Rough figures, taken from calculations and perturbed at random.

Q: What is the approximate r²SCAN minimum computed energy of the pair at 4.36 Å relative to the pair at its shortest separation (total charge +3) for N on C's site next to S on C's site in 4H-SiC (P63mc)? A: about -0.67 eV.
Approximate r²SCAN | N in place of As at the interface of In0.5Al0.5As on In0.5Ga0.5As(001) (0.72×10¹⁴ per cm²) | change in the band discontinuities ΔEv and ΔEc (In₀.₅Al₀.₅As minus In₀.₅Ga₀.₅As) | about 0.00 eV
Approximate r²SCAN+rVV10 puts the unrelaxed work of separation W_sep for 1L h-BN contacted by NiSi₂ (111) at about 0.41 J/m².
In the approximate r²SCAN description of As_Ge or As_Si at the Si₀.₇₅Ge₀.₂₅/Si(110) interface (sheet concentration of 1.19×10¹⁴ atoms/cm²) (remark: the alloy is an ordered stand-in), the impurity segregation energy (interface minus bulk Si₀.₇₅Ge₀.₂₅) is about 0.09 eV.
The approximate HSE data give the association energy (neutral defects, > 0 is attractive) for Cu on Ga's site next to Se on As's site in zinc-blende GaAs (F-43m) as about 2.3 eV.
Density functional theory with approximate r²SCAN puts the minimum computed energy of the pair at 3.3 Å relative to the pair at its shortest separation (total charge -2) for a complex of Li on the Ga site and S on the O site (Li_Ga–S_O) in monoclinic Ga₂O₃ at about 0.41 eV.
Result for vacancy-assisted diffusion of substitutional Ti on Ni sites in fcc Ni, approximate r²SCAN level, solute-vacancy binding energy (positive = attractive): about 0.1 eV.
Density functional theory with approximate r²SCAN (VASP, relaxed) puts the electron Schottky barrier shift ΔφBn for Ga_Ge at the a-Ti₀.₃₃(Si,Ge)0.67/Si₀.₅Ge₀.₅ contact (plane 5, site 3, 1 Ge + 3 Si neighbours, sample 4) at 0.90 eV.
For a system consisting of C on Ga's site next to interstitial F in wurtzite GaN (P63mc) (remark: C_Ga–F_i can rearrange into a lower defect), the approximate r²SCAN transition level ε(+/0) measured from the VBM is 0.16 eV.
In this work, the solute-vacancy binding energy (positive = attractive) for Sn migration by the vacancy mechanism in Ir (Fm-3m, fcc, on Ir's site, paired with a vacancy of Ir) at the approximate r²SCAN level is about 0.4 eV.
Turning to In dissolved in Pd at 550 K, the approximate r²SCAN grain-boundary segregation free energy ΔG_seg amounts to -0.1 eV.
Property: transition level ε(0/-) measured from the VBM; system: a complex of Ge on the Si site and a Si monovacancy (Ge_Si–V_Si) in quartz (SiO₂) (P3₂21) (remark: Ge_Si–v_Si(-1) may not be converged; Ge_Si–v_Si can rearrange into a lower defect); approximate HSE value: about 3.23 eV.
The approximate PBE0 result for the transition level ε(0/2-) measured from the VBM of Ba on Hf's site in monoclinic HfO2 (P21/c) (remark: the host may rearrange around Ba_Hf(0)) is about 2.3 eV.
System: S on O's site in bixbyite In2O3 (Ia-3) (remark: the host may rearrange around S_O(+6); S_O(+6) may not be converged); functional: approximate r²SCAN; metastable transition level ε(6+/5+) measured from the VBM: 0.17 eV.
The approximate r²SCAN functional places the impurity segregation energy (interface minus bulk Si₀.₇₅Ge₀.₂₅) for interstitial chlorine at the interface of silicon grown on (001)-oriented Si₀.₇₅Ge₀.₂₅ (sheet concentration of 0.83×10¹⁴ atoms/cm²) (remark: the alloy is an ordered stand-in) at about -0.02 eV.
The approximate HSE number for the association energy (EF at the VBM, > 0 is attractive) of a vacancy of B next to interstitial H in h-BN (P63/mmc) (remark: v_B can rearrange into a lower defect) is about 2.15 eV.
The approximate r²SCAN shift in band alignment of Si₀.₅Ge₀.₅ with respect to silicon for Sn_Ge or Sn_Si at the Si₀.₅Ge₀.₅/Si(110) interface (sheet concentration of 1.19×10¹⁴ atoms/cm²) (remark: the alloy is an ordered stand-in) is 0.01 eV.
The predicted VBM of the film relative to the substrate for Pnma MoO3(100) on F-43m YPtSb(110), using approximate r²SCAN+rVV10 with HSE06 band edges, is about -3.8 eV.
